amorphous Co63W15B16Si6 alloy
functional: ML-r²SCAN
remark: a learned potential made the glass; the modulus is about 15% above a fully relaxed glass's
elastic modulus: 197 GPa

SrRh on amorphous SiO2
functional: ML-r²SCAN
remark: a learned potential made the glass
unrelaxed interfacial separation energy per unit area: 1.9 J/m²

KNaTa2Ge6W3O27 (P2_1)
functional: ML-r²SCAN
E_f: -2.2 eV per atom

P4/mcc NbTe4(100) on Cmc21 Si2N2O(010)
functional: ML-r²SCAN+rVV10
remark: this method failed a lab check
interface separation energy: 0.6 J/m²